compound & symmetry & theory & electron work function [eV] \\
\hline
(110)-oriented Ag$_{3}$SbO$_{4}$ surface & P-43n & ML-r2SCAN meta-GGA & 5.64 \\